monolayer InSe/HfTe2 interface by ML-r2SCAN+rVV10 with HSE06 band edges (remark: this method failed a lab check) → n-type barrier height 0.81 eV
monolayer ZrS2/Mg(0001) interface by ML-r2SCAN+rVV10 with HSE06 band edges (remark: this method failed a lab check) → n-type barrier height 0.34 eV
monolayer phosphorene/Ru(11-20) interface by ML-r2SCAN+rVV10 with HSE06 band edges (remark: this method failed a lab check) → n-type barrier height 0.68 eV
monolayer α-In2Se3 (tetrahedral In down)/IrO2(110) interface by ML-r2SCAN+rVV10 with HSE06 band edges (remark: this method failed a lab check) → n-type barrier height 0.74 eV
monolayer SnSe2/Zn(0001) interface by ML-r2SCAN+rVV10 with HSE06 band edges (remark: this method failed a lab check) → n-type barrier height 0.05 eV
monolayer WSe2 on Fe(110) by ML-r2SCAN+rVV10 with HSE06 band edges (remark: this method failed a lab check) → n-type barrier height 0.79 eV
monolayer SnS2/Pt(110) interface by ML-r2SCAN+rVV10 with HSE06 band edges (remark: this method failed a lab check) → n-type barrier height 0.34 eV
monolayer Bi2Se3/Ir(110) interface by ML-r2SCAN+rVV10 with HSE06 band edges (remark: this method failed a lab check) → n-type barrier height -0.53 eV
monolayer α-In2Se3 (octahedral In down)/RhTe2 interface by ML-r2SCAN+rVV10 with HSE06 band edges (remark: this method failed a lab check) → n-type barrier height -0.15 eV
monolayer GaS/Ir(100) interface by ML-r2SCAN+rVV10 with HSE06 band edges (remark: this method failed a lab check) → n-type barrier height 1.04 eV
monolayer phosphorene/Pt(111) interface by ML-r2SCAN+rVV10 with HSE06 band edges (remark: this method failed a lab check) → n-type barrier height 0.37 eV
monolayer MoSe2 on Ni(111) by ML-r2SCAN+rVV10 with HSE06 band edges (remark: this method failed a lab check) → n-type barrier height 0.82 eV